# Machine-learning estimates for known or invented materials (not calculations)

We ran an ML model of a dielectric-dependent hybrid + SOC on a β-(AlxGa1−x)2O3 (x = 0.75)/β-Ga2O3 heterostructure grown on β-Ga2O3(010) (remark: this method failed a lab check) and found that its electron barrier from the first layer into the second is -1.45 eV.
When a PbSnO3/KNbO3 heterostructure grown on PbHfO3(001) is calculated with an ML model of a dielectric-dependent hybrid + SOC (remark: this method failed a lab check), the electron barrier from the first layer into the second is -0.56 eV.
When a β-AlInxGa1−xO3 (x = 0.25)/β-(InxGa1−x)2O3 (x = 0.125) heterostructure grown on β-Al0.5Ga1.5O3(−201) is calculated with an ML model of a dielectric-dependent hybrid + SOC (remark: this method failed a lab check), the electron barrier from the first layer into the second is -0.68 eV.
When a β-(InxGa1−x)2O3 (x = 0.125)/β-AlGaO3 heterostructure grown on β-AlGaO3(010) is calculated with an ML model of a dielectric-dependent hybrid + SOC (remark: this method failed a lab check), the electron barrier from the first layer into the second is 1.46 eV.